# Output of a DFT surrogate for known or invented materials (not calculations)

With ML-DFT-r2SCAN, we obtain for tetragonal V4MoMn5 (#123) a lowest plasma frequency ωp of 3.2 eV. With ML-DFT-r2SCAN, we obtain for orthorhombic AlZnGaAu6 (#28) a lowest plasma frequency ωp of 5.7 eV. With ML-DFT-r2SCAN, we obtain for orthorhombic Y2NiSn6 (#65) a lowest plasma frequency ωp of 2.5 eV. With ML-DFT-r2SCAN, we obtain for orthorhombic Li2Ir3In4 (#62) a lowest plasma frequency ωp of 2.5 eV.